Machine-learning estimates, not calculations

[surrogate r²SCAN+rVV10] PtS (001) (P42/mmc) on SnTe (100) (Fm-3m): work of separation = 0.4 J/m²
[surrogate r²SCAN+rVV10] P-421m BaTe3(100) on I4/mmm Th2N2Te(101): work of separation = 0.5 J/m²
[surrogate r²SCAN+rVV10] Pm-3m ThRh3(100) on Cmcm TiSi2(010): work of separation = 5.7 J/m²
[surrogate r²SCAN+rVV10] RuO2 (100) (P42/mnm) on ThN (100) (Fm-3m): work of separation = 4 J/m²
[surrogate r²SCAN+rVV10] Cd (0001)/MoB2 (01−12) stack (remark: this method has passed no lab check, and failed one on pairs that react): work of separation = 2.1 J/m²
[surrogate r²SCAN+rVV10] Pm-3m TiIr3(110) on Fd-3m MgCu2(100): work of separation = 3.9 J/m²
[surrogate r²SCAN+rVV10] BaTe2 (101) (I4/mcm) on LaOS (110) (Cmce): work of separation = 0.9 J/m²
[surrogate r²SCAN+rVV10] WC (10-10) (P-6m2) on SrTl (111) (Pm-3m): work of separation = 2 J/m²
[surrogate r²SCAN+rVV10] Fm-3m Cu(111) on P3121 GeO2(01-11) (remark: this method failed a lab check: work of separation): work of separation = 2 J/m²
[surrogate r²SCAN+rVV10] Mg (0001)/SrF2 (110) stack (remark: this method failed a lab check: a work of adhesion's change between two substrates): work of separation = 0.4 J/m²
[surrogate r²SCAN+rVV10] K3Sb (0001) (P63/mmc) on SrBiO3 (011) (P21/c): work of separation = 1 J/m²
[surrogate r²SCAN+rVV10] Mo5Si3 (100) (I4/mcm) on SiO2 (001) (I-42d) (remark: this method failed a lab check: work of separation): work of separation = 2.3 J/m²
[surrogate r²SCAN+rVV10] NbIr (110) (P4/mmm) on Mg (0001) (P63/mmc): work of separation = 3.1 J/m²
[surrogate r²SCAN+rVV10] Bi2Ir2O7 (100) (Fd-3m) on K2Se (110) (Fm-3m) (remark: this method failed a lab check: work of separation): work of separation = 1.1 J/m²
[surrogate r²SCAN+rVV10] AgInO2 (01-12) (R-3m) on MgGeP2 (110) (I-42d): work of separation = 1.3 J/m²
[surrogate r²SCAN+rVV10] Rh (111) (Fm-3m) on KAuO2 (010) (Pmmm) (remark: this method failed a lab check: work of separation): work of separation = 0.4 J/m²